According to ML-r2SCAN+rVV10 shifted to the HSE06 gap, C14H8N4S6 [P-1] has a refractive index at long wavelengths of 2.23. At the ML-r2SCAN shifted to the HSE06 gap level, Ag2 O2 S1 Sc2 Se1 [P21/c] shows a refractive index at long wavelengths of 2.67. According to ML-r2SCAN+U shifted to the HSE06 gap, CoPO3 [C2/c] has a refractive index at long wavelengths of 1.74. At the ML-r2SCAN+rVV10 shifted to the HSE06 gap level, Cs8BrClF6 [Cmmm] shows a refractive index at long wavelengths of 1.564. According to ML-r2SCAN+U shifted to the HSE06 gap, As6 Mn1 Mo3 O24 Sb2 [P1] has a refractive index at long wavelengths of 2.04. According to ML-r2SCAN+U shifted to the HSE06 gap, Cd2 F8 Np1 [I-42m] has a refractive index at long wavelengths of 1.569. According to ML-r2SCAN shifted to the HSE06 gap, Ca2 H6 Mg1 O6 [P-1] has a refractive index at long wavelengths of 1.62. At the ML-r2SCAN shifted to the HSE06 gap level, As1 Ca2 La1 O6 [P21/c] shows a refractive index at long wavelengths of 1.91. At the ML-r2SCAN shifted to the HSE06 gap level, BaCu4S3 [Cmcm] shows a refractive index at long wavelengths of 2.86. At the ML-r2SCAN shifted to the HSE06 gap level, F4 K2 Sn1 [Cmcm] shows a refractive index at long wavelengths of 1.63. At the ML-r2SCAN+rVV10 shifted to the HSE06 gap level, Gd1 Na1 Te2 [R-3m] shows a refractive index at long wavelengths of 2.64. At the ML-r2SCAN+rVV10 shifted to the HSE06 gap level, Cr1 K1 S4 Sm2 [Cmcm] shows a refractive index at long wavelengths of 2.73.